Calculated results with some random noise added

c-In2O3, F-for-O substitution paired with an O monovacancy by approximate HSE06 -> transition level above valence band (+2/+1) 2.38 eV
4H-SiC in P63mc, F on C's site next to interstitial O by approximate HSE06 -> transition level above valence band (+1/0) 2.19 eV